Estimated by a model fitted to DFT

{"formula": "low quartz (SiO2)", "case": "tin–vacancy defect pair (SnSi–VSi)", "xc": "surrogate hybrid DFT (HSE06)", "Eb (Sn_Si (q = 0) + V_Si (q = -4) -> (Sn_Si-V_Si) (q = -4), isolated defects minus complex) [eV]": 1.31}
{"formula": "hexagonal La2O3", "sg": "P-3m1", "case": "nitrogen–nickel defect pair (NO–NiLa)", "xc": "ML-predicted hybrid DFT (HSE06)", "remark": "shallow levels aren't counted", "charge-state transition level (-1/+1) referenced to the VBM [eV]": 2.4}
{"formula": "ferroelectric orthorhombic HfO2", "case": "beryllium–tungsten defect pair (BeHf–WHf)", "xc": "surrogate hybrid DFT (HSE06)", "Eb (Be_Hf (q = 0) + W_Hf (q = +2) -> (Be_Hf-W_Hf) (q = +2), isolated defects minus complex) [eV]": 0.68}
{"formula": "Cu2O", "sg": "Pn-3m", "case": "W migration by the interstitial mechanism, cuprite, charge +4", "xc": "ML-predicted hybrid DFT (HSE06)", "migration barrier [eV]": 1.32}
{"formula": "anatase (TiO2)", "case": "zinc–cobalt defect pair (Zn_Ti–Co_i)", "xc": "ML-estimated hybrid DFT (HSE06)", "remark": "shallow levels aren't counted", "charge-state transition level (-1/0) referenced to the VBM [eV]": 3.08}
{"formula": "4H-SiC", "sg": "P63mc", "case": "Ag on Si's site next to interstitial Co", "xc": "estimated hybrid DFT (HSE06)", "Eb (Ag_Si (q = -1) + Co_i (q = +1) -> (Ag_Si-Co_i) (q = 0), isolated defects minus complex) [eV]": 1.95}
{"formula": "beta-Ga2O3", "sg": "C2/m", "case": "tantalum–titanium defect pair (TaGa–TiGa)", "xc": "estimated hybrid DFT (HSE06)", "Eb (Ta_Ga (q = +2) + Ti_Ga (q = +1) -> (Ta_Ga-Ti_Ga) (q = +3), isolated defects minus complex) [eV]": -0.61}
{"formula": "zinc-blende GaAs", "sg": "F-43m", "case": "Ge on Ga's site next to a vacancy of As", "xc": "surrogate hybrid DFT (HSE06)", "remark": "shallow levels aren't counted", "charge-state transition level (-1/0) referenced to the VBM [eV]": 1.12}
{"formula": "sinoite (Si2N2O)", "case": "beryllium–beryllium defect pair (BeSi–BeSi)", "xc": "surrogate hybrid DFT (HSE06)", "Eb (Be_Si (q = -2) + Be_Si (q = -2) -> (Be_Si-Be_Si) (q = -4), isolated defects minus complex) [eV]": -2.31}
{"formula": "beta-Si3N4", "case": "interstitial iron atom next to an interstitial vanadium atom", "xc": "estimated hybrid DFT (HSE06)", "Eb (Fe_i (q = -2) + vanadium_i (q = -1) -> (Fe_i-vanadium_i) (q = -3), isolated defects minus complex) [eV]": 0.74}
{"formula": "bixbyite Y2O3", "case": "aluminum–molybdenum defect pair (AlY–MoY)", "xc": "ML-predicted hybrid DFT (HSE06)", "remark": "shallow levels aren't counted", "charge-state transition level (+2/+3) referenced to the VBM [eV]": 1.97}
{"formula": "alpha-Al2O3", "sg": "R-3c", "case": "nitrogen–tantalum defect pair (NO–TaAl)", "xc": "ML-estimated hybrid DFT (HSE06)", "Eb (N_O (q = -1) + Ta_Al (q = 0) -> (N_O-Ta_Al) (q = -1), isolated defects minus complex) [eV]": 0.36}
{"formula": "monoclinic ordered Hf0.5Zr0.5O2", "sg": "Pc", "case": "lanthanum–phosphorus defect pair (LaZr–PO), alloy with ordered site occupancy", "xc": "surrogate hybrid DFT (HSE06)", "Eb (Fermi level at the host's own trapped hole's level, isolated defects minus complex) [eV]": 0.96}
{"formula": "GaN", "case": "tantalum–fluorine defect pair (Ta_Ga–F_i)", "xc": "surrogate hybrid DFT (HSE06)", "Eb (Ta_Ga (q = +1) + F_i (q = -1) -> (Ta_Ga-F_i) (q = 0), isolated defects minus complex) [eV]": 0.99}
{"formula": "rhombohedral LiTaO3", "sg": "R3c", "case": "bromine diffusing interstitially, 3+ charge state", "xc": "estimated DFT (r2SCAN)", "migration barrier [eV]": 1.78}
{"formula": "CaF2", "sg": "Fm-3m", "case": "Ga on F's site next to interstitial F", "xc": "estimated hybrid DFT (HSE06)", "remark": "shallow levels aren't counted", "charge-state transition level (+1/+3) referenced to the VBM [eV]": 3.77}